Estimates for ideal, clean interfaces

| formula | method | remark | result |
|---|---|---|---|
| film of hexagonal TaSi2(0001) on rhombohedral AlF3(0001) | surrogate r2SCAN+rVV10 | this method failed a lab check: work of separation | work of separation per unit area 0.86 J m-2 |
| Fm-3m Cu(100) on Pm-3m MgAu(100) | surrogate r2SCAN+rVV10 | - | work of separation per unit area 2.6 J m-2 |
| Fddd TiGe2(111) on R-3m NaErS2(10-14) | surrogate r2SCAN+rVV10 | this method failed a lab check: work of separation | work of separation per unit area 0.46 J m-2 |
| film of tetragonal AgGaTe2(110) on cubic CdSe(110) | surrogate r2SCAN+rVV10 | - | work of separation per unit area 0.85 J m-2 |
| film of tetragonal Sr3Ti2O7(001) on cubic LiAlSi(100) | surrogate r2SCAN+rVV10 | - | work of separation per unit area 1.46 J m-2 |
| film of cubic HoTl(110) on monoclinic ScTaO4(110) | surrogate r2SCAN+rVV10 | this method failed a lab check: work of separation | work of separation per unit area 1.85 J m-2 |
| film of hexagonal Ti(0001) on cubic TiTc(100) | surrogate r2SCAN+rVV10 | - | work of separation per unit area 5.77 J m-2 |
| film of tetragonal ZnSnP2(110) on rhombohedral SrCN2(01-12) | surrogate r2SCAN+rVV10 | - | work of separation per unit area 0.96 J m-2 |
| Fm-3m Ag(111) on P-3m1 Nd2O3(01-11) | surrogate r2SCAN+rVV10 | this method failed a lab check: work of separation | work of separation per unit area 0.84 J m-2 |
| film of cubic RbCl(110) on cubic Mg2Si(110) | surrogate r2SCAN+rVV10 | - | work of separation per unit area 0.59 J m-2 |
| film of cubic Rh2P(111) on trigonal CaMg2As2(0001) | surrogate r2SCAN+rVV10 | this method failed a lab check: work of separation | work of separation per unit area 1.4 J m-2 |
| film of cubic Li2Se(111) on tetragonal Ba4As2O(110) | surrogate r2SCAN+rVV10 | - | work of separation per unit area 0.5 J m-2 |
| C2/c Cu6Sn5(001) on Pnma MoGe2(101) | surrogate r2SCAN+rVV10 | - | work of separation per unit area 2.37 J m-2 |
| La(111) on SrF2(110) (fluorite type) | surrogate r2SCAN+rVV10 | this method failed a lab check: a work of adhesion's change between two substrates | interface separation energy 0.9 J m-2 |
| P-31c Ti3O(0001) on Fm-3m Cu(100) | surrogate r2SCAN+rVV10 | - | work of separation per unit area 4.3 J m-2 |
| Pm-3m SrMg(111) on R-3 ZnGeO3(0001) | surrogate r2SCAN+rVV10 | this method failed a lab check: work of separation | work of separation per unit area 1.94 J m-2 |